Machine-learning estimates, not calculations

{"formula": "hexagonal MgTe(10-10)/hexagonal LiO(10-10)", "xc": "surrogate r2SCAN+rVV10", "interfacial work of separation [J/m²]": 0.64}